Estimates for ideal, clean interfaces

TaP(001)/Fe(100) interface by ML-estimated r2SCAN+rVV10 -> ideal work of separation 4.58 J/m^2
ReO<sub>3</sub>(110) covered by Nb(110) by ML-estimated r2SCAN+rVV10 (remark: this method has passed no lab check, and failed one on pairs that react) -> ideal work of separation 3.38 J/m^2
Mo(100)/VIr<sub>3</sub>(100) interface by ML-estimated r2SCAN+rVV10 -> ideal work of separation 5.75 J/m^2
MoO<sub>3</sub>(100)/InN(11-20) interface by ML-estimated r2SCAN+rVV10 -> ideal work of separation 0.44 J/m^2
CuTe(001)/SrCN<sub>2</sub>(01-12) interface by ML-estimated r2SCAN+rVV10 (remark: this method failed a lab check: work of separation) -> ideal work of separation 0.29 J/m^2
C2/m Ni3Sn4(001) on Pnnm In4Se3(010) by ML-estimated r2SCAN+rVV10 (remark: this method failed a lab check: work of separation) -> ideal work of separation 0.69 J/m^2
Mo<sub>2</sub>B(001)/AuSn(10-10) interface by ML-estimated r2SCAN+rVV10 -> ideal work of separation 2.95 J/m^2
P63/mmc Nb2GaC(0001) on I-4 Zr3Te(101) by ML-estimated r2SCAN+rVV10 -> ideal work of separation 3.24 J/m^2
Pm-3m TbHg(111) on Fm-3m PbTe(110) by ML-estimated r2SCAN+rVV10 (remark: this method failed a lab check: work of separation) -> ideal work of separation 1.82 J/m^2
Pd(001) on Sc2O3(110) (bixbyite structure) by ML-estimated r2SCAN+rVV10 (remark: this method failed a lab check: a work of adhesion's change between two substrates) -> ideal work of separation 1.34 J/m^2
Pm-3m SmRh(111) on Fm-3m Rb2PbCl6(111) by ML-estimated r2SCAN+rVV10 (remark: this method failed a lab check: work of separation) -> ideal work of separation 2.52 J/m^2
Co(0001) on Si3N4(0001) (α-silicon nitride structure) by ML-estimated r2SCAN+rVV10 (remark: this method failed its lab check) -> ideal work of separation 2.67 J/m^2
YZn(110)/Sr<sub>3</sub>SiO<sub>5</sub>(110) interface by ML-estimated r2SCAN+rVV10 (remark: this method failed a lab check: work of separation) -> ideal work of separation 1.29 J/m^2
ScPt(110)/AlSb(110) interface by ML-estimated r2SCAN+rVV10 (remark: this method failed a lab check: work of separation) -> ideal work of separation 1.47 J/m^2
As(0001)/Ba<sub>3</sub>P<sub>2</sub>O<sub>8</sub>(0001) interface by ML-estimated r2SCAN+rVV10 (remark: this method failed a lab check: work of separation) -> ideal work of separation 0.28 J/m^2
Pm-3m SmRh(110) on P6/mmm YCu5(0001) by ML-estimated r2SCAN+rVV10 -> ideal work of separation 2.94 J/m^2
TiTe<sub>2</sub>(0001)/monoclinic MoO<sub>2</sub>(100) interface by ML-estimated r2SCAN+rVV10 -> ideal work of separation 0.48 J/m^2
Fm-3m Na2Te(111) on Pnnm CaBr2(010) by ML-estimated r2SCAN+rVV10 -> ideal work of separation 0.2 J/m^2
TaAs<sub>2</sub>(20-1)/ScSe(100) interface by ML-estimated r2SCAN+rVV10 -> ideal work of separation 1.73 J/m^2
Fm-3m Pt(111) on I4/mcm TiSb2(112) by ML-estimated r2SCAN+rVV10 -> ideal work of separation 3.2 J/m^2
I4/mmm KrF2(101) on P4/nmm LiOH(001) by ML-estimated r2SCAN+rVV10 -> ideal work of separation 0.23 J/m^2
Fm-3m PaAs(100) on P4/mbm Mo3B2(201) by ML-estimated r2SCAN+rVV10 -> ideal work of separation 2.95 J/m^2
WB(112) covered by Cu(001) by ML-estimated r2SCAN+rVV10 (remark: this method has passed no lab check, and failed one on pairs that react) -> ideal work of separation 3.65 J/m^2
Fm-3m Cu(100) on P6/mmm MgB2(10-10) by ML-estimated r2SCAN+rVV10 -> ideal work of separation 3.32 J/m^2